Values estimated by a neural network for materials that may not exist (not calculations):

Calculations on HfRh31 (Pm-3m) with ML-DFT (r2SCAN) (remark: probably metallic, and in good metals electrons carry most of the heat) yield a minimum lattice thermal conductivity of 1.2 W/(m K). With ML-DFT (r2SCAN), we obtain for Mg4WNi5 (P4/mmm) (remark: probably metallic, and in good metals electrons carry most of the heat) a minimum lattice thermal conductivity of 1.1 W/(m K). Calculations on LaY2Fe4AgPt8 (I4/mmm) with ML-DFT (r2SCAN) (remark: probably metallic, and in good metals electrons carry most of the heat) yield a minimum lattice thermal conductivity of 0.68 W/(m K). Calculations on Sc5Rh3 (P4/mmm) with ML-DFT (r2SCAN) (remark: probably metallic, and in good metals electrons carry most of the heat) yield a minimum lattice thermal conductivity of 0.8 W/(m K). Calculations on Gd3Ir2AuAl3 (P-62m) with ML-DFT (r2SCAN) (remark: probably metallic, and in good metals electrons carry most of the heat) yield a minimum lattice thermal conductivity of 0.61 W/(m K). Calculations on AlVP (P4/nmm) with ML-DFT (r2SCAN) (remark: probably metallic, and in good metals electrons carry most of the heat) yield a minimum lattice thermal conductivity of 1.6 W/(m K). Calculations on Ba6Pt2N (P21/c) with ML-r2SCAN+rVV10 (remark: probably metallic, and in good metals electrons carry most of the heat) yield a minimum lattice thermal conductivity of 0.25 W/(m K). With ML-DFT (r2SCAN), we obtain for Ho5Sc4Pt4 (I4/m) (remark: probably metallic, and in good metals electrons carry most of the heat) a minimum lattice thermal conductivity of 0.44 W/(m K). Calculations on ordered Al4.5In2.5Cu6 (Pm) with ML-DFT (r2SCAN) (remark: probably metallic, and in good metals electrons carry most of the heat) yield a minimum lattice thermal conductivity of 0.9 W/(m K). With ML-r2SCAN+U, we obtain for Y2CoPdO6 (P21/c) a minimum lattice thermal conductivity of 1.4 W/(m K). Calculations on MgAl3Pt2Rh2 (Fm-3m) with ML-DFT (r2SCAN) (remark: probably metallic, and in good metals electrons carry most of the heat) yield a minimum lattice thermal conductivity of 0.9 W/(m K). Calculations on La2Mg3Rh2 (C2/m) with ML-DFT (r2SCAN) (remark: probably metallic, and in good metals electrons carry most of the heat) yield a minimum lattice thermal conductivity of 0.55 W/(m K). With ML-DFT (r2SCAN), we obtain for MoScW2O8 (P-1) a minimum lattice thermal conductivity of 1.4 W/(m K). With ML-r2SCAN+U, we obtain for CaMnZr2O6 (P42mc) a minimum lattice thermal conductivity of 1.6 W/(m K). Calculations on Hf3Al5B2 (P4/mbm) with ML-DFT (r2SCAN) (remark: probably metallic, and in good metals electrons carry most of the heat) yield a minimum lattice thermal conductivity of 1.2 W/(m K). With ML-DFT (r2SCAN), we obtain for AgSbS (Pnma) a minimum lattice thermal conductivity of 0.37 W/(m K).